silicon monophosphide [P42/m] was studied in ML-r²SCAN+rVV10, where its κL (avg., isotopically pure, 300 K, r2SCAN-BTE) equals 38 W/(m K). PbTiO3(100) [P4mm] on top of SnO(001) [P4/nmm] was studied in ML-r²SCAN+rVV10 (remark: this method failed a lab check), where its work of separation (WoS) equals 0.52 J m-2. K2In3BiP2S11 [P2] was studied in ML-DFT (r2SCAN), where its hole mass equals 2.71 m_e. a Cr contact on 4H-SiC(0001) was studied in ML-DFT (r2SCAN), where its energy per unit interface area equals 2.31 J m-2. The (010) surface of Hg4OH6 [P212121] was studied in ML-DFT (r2SCAN), where its surface energy equals 0.13 J m-2. Within ML-r²SCAN+U, with HSE06's ε∞, Gd6Er9In3Ga2O30 [Ia-3] is found to have a total (electronic + ionic) dielectric constant of 14.0. Within ML-DFT (r2SCAN), a (112)-oriented Pd5Cu2 surface [Ibam] is found to have an E_vac − EF of 5.09 eV. Within ML-r²SCAN+rVV10, amorphous hafnium silicon titanium oxide (Si/(Hf+Si+Ti) = 0.21, Ti/(Hf+Si+Ti) = 0.1) (remark: a learned potential made the glass) is found to have a formation energy relative to the pure elements of -3.51 eV/atom. amorphous Si0.659N0.341:H (15 at.% H, mass density 2.370 g cm⁻³) was studied in ML-r²SCAN+rVV10 (remark: a learned potential made the glass), where its Young modulus equals 128 GPa. Within ML-r²SCAN+rVV10, amorphous Zr68Y32 oxide (remark: a learned potential made the glass) is found to have a gravimetric density of 5.42 g/cc. Within ML-DFT (r2SCAN), CrNi2Ir [P42/mmc] is found to have a plasma frequency ωp of 4.55 eV. Within ML-DFT (r2SCAN), a (13-1)-oriented Ag2P2GeS6 surface [C2/m] (from the bulk band edges) is found to have a valence band maximum below the vacuum level of 5.79 eV. Within ML-DFT (r2SCAN), CaLa2Co7Si2 [I4/mmm] is found to have an elastic shear modulus of 37.0 GPa. amorphous Al0.68La0.25Si0.07Ox was studied in ML-DFT (r2SCAN) (remark: a learned potential made the glass), where its DC dielectric constant equals 12.3. CsVSe2S [P-1] was studied in ML-hybrid DFT (HSE06), where its predicted VBM–CBM gap equals 1.20 eV. Within ML-DFT (r2SCAN), amorphous Si-Mg-Ti-O-N (cation ratio Si:Mg:Ti = 69:26:5, N/(N+O) = 0.2) (remark: a learned potential made the glass) is found to have a predicted gap with tail states of 2.60 eV. Within ML-r²SCAN+rVV10 with HSE06 band edges, Fm-3m ZrO2(111) on I4/mmm Ba2HfS4(001) is found to have a ΔEv (ZrO2 relative to Ba2HfS4) of -1.72 eV. The neutral arsenic vacancy in AsTe [P-3m1] (As-rich) was studied in ML-r²SCAN+rVV10, where its defect formation enthalpy ΔHf equals 0.39 eV. Within ML-r²SCAN, over all directions, LuMgCrS4 [Imma] is found to have an electron band mass of 0.74 m_e. Within ML-DFT (r2SCAN), Ta5W5Mo2 [C2/m] is found to have a plasma frequency ωp of 5.96 eV. La(001) on top of rutile-structured TiO2(110) was studied in ML-r²SCAN+rVV10 with HSE06 band edges, where its Schottky barrier height for electrons equals 0.27 eV. crystalline Ta3Be/amorphous Al2O3, with 7 interfacial O atoms per nm² was studied in ML-DFT (r2SCAN) (remark: a learned potential made the glass), where its unrelaxed work of adhesion equals 1.91 J m-2. Within ML-r²SCAN+rVV10, CuCd2GaTe4 [I-42m] (at 300 K) is found to have a kL (no isotope scattering) of 4.3 W/(m K). Within ML-DFT (r2SCAN), the (102) surface of NbNi7 [P4/mmm] is found to have a surface energy of 2.52 J m-2.